Cu(001) on LiNbO3(11−20) (lithium niobate structure) was studied in ML-r2SCAN+rVV10 with HSE06 band edges, where its electron barrier equals 0.78 eV. Within ML-r2SCAN+rVV10 with HSE06 band edges, In(101) on a LiF(001) substrate is found to have an electron barrier of 5.87 eV.